Task: estimate the ML-r²SCAN+rVV10 result for hexagonal Mn5Ge3(0001) with a monoclinic MoO2(010) overlayer, lattice match 2 (remark: this method failed a lab check).
Answer: work of separation 1.78 J/m²

Q: What does ML-r²SCAN+rVV10 give for orthorhombic CaTiO3(100) with a hexagonal Zr(0001) overlayer (remark: this method failed a lab check)?
A: The work of separation is 2.39 J/m².

Task: estimate the ML-r²SCAN+rVV10 result for Cm AlGa3N4(010) [wurtzite (11-20)] on Pm-3n W(100) (remark: this method failed a lab check).
Answer: work of separation 3.79 J/m²

Task: estimate the ML-r²SCAN+rVV10 result for SnSe(100) [Pnma] with an orthorhombic GeSe(100) overlayer (remark: this method failed a lab check).
Answer: work of separation 0.41 J/m²